Output of a DFT surrogate for materials that may not exist (not simulated directly).

With ML-r²SCAN, we obtain for an erbium monosilicide/O-terminated diamond(001) stack an interface energy of -4.35 J/m².
With ML-r²SCAN, we obtain for LuCuTe [Pnma, no. 62] a plasma frequency of 1.47 eV.